A fitted model's guesses for possibly hypothetical materials.

Calculations on 6H-SiC(000-1) contacted by diyttrium carbide with ML-DFT (r2SCAN) yield an interfacial energy γ of 1.0 J/m2.
With ML-r2SCAN+rVV10, we obtain for melt-quenched amorphous Zr0.51Ti0.25Te0.19Nb0.05O2.025 (remark: a learned potential made the glass) an E-modulus of 103 GPa.
With ML-HSE06+SOC, we obtain for an In0.125Al0.875As0.5P0.5/AlSb0.25As0.75 heterostructure, pseudomorphic on GaAs(001) (remark: this method failed a lab check) a CBM of AlAs0.75Sb0.25 relative to In0.125Al0.875As0.5P0.5 of 0.1 eV.
With ML-r2SCAN+U, we obtain for Ti3MnP4O14 [P-4m2] a hole eff. mass of 21 m_e.
Calculations on amorphous Si67Zn19Mg14 oxide with ML-r2SCAN+rVV10 (remark: a learned potential made the glass) yield a density ρ of 2.8 g/cm³.
With ML-DD-RSH-CAM, we obtain for O vacancy in Pb2ZrTiO6 [P4mm] (remark: further charges may be stable) an E(+1/0) - E_VBM of 3.6 eV.
Calculations on the pentaniobium trisilicide (101) (I4/mcm)/sodium bismuthate (0001) (R-3) interface with ML-r2SCAN+rVV10 with HSE06 band edges (remark: this method failed a lab check) yield a Schottky barrier height for electrons of -0.7 eV.
Calculations on orthorhombic C9H10AgNO2 [P21212, no. 18] with ML-r2SCAN+U yield a compression modulus of 18 GPa.
With ML-hybrid DFT (HSE06), we obtain for the (101) surface of BaMoO4 [I41/amd] (from the bulk band edges) an ionization potential of 6.6 eV.
With ML-r2SCAN on a learned potential's paths, we obtain for Se(i) migration in monoclinic molybdenum selenide (MoSe) [C2/m, no. 12] (path: the easiest) a migration barrier E_m of 0.5 eV.
With ML-r2SCAN+rVV10 with HSE06 band edges, we obtain for Zn on Hg's site in HgZnTe2 [P-4m2] (in the growth that favours it most) (remark: further charges may be stable) a defect formation energy E^f for a mid-gap Fermi level of 0.0 eV.
With ML-HSE06, on the structure from r2SCAN, we obtain for rhombohedral barium gadolinium oxide (Ba3Gd4O9) [R32, no. 155] a HSE06 electronic dielectric constant of 3.8.
Calculations on a SrTi0.75Zr0.25O3/potassium niobate heterostructure, pseudomorphic on K0.5Ag0.5TaO3(001) with an ML model of a dielectric-dependent hybrid+SOC (remark: this method failed a lab check) yield a CBM of KNbO3 relative to SrZr0.25Ti0.75O3 of -0.7 eV.
With ML-DFT (r2SCAN), we obtain for the (11-20) surface plane of rhombohedral strontium cyanamide [R-3m, no. 166] a specific surface energy of 0.6 J/m2.
Calculations on tetragonal magnesium fluoride [P42/mnm, no. 136] with ML-PBEsol+U yield a static k value of 5.4.
Calculations on the (01-1) surface of Sr5Au2C2Se5S16 [P-1] with ML-r2SCAN+rVV10 yield an ionization potential of 5.5 eV.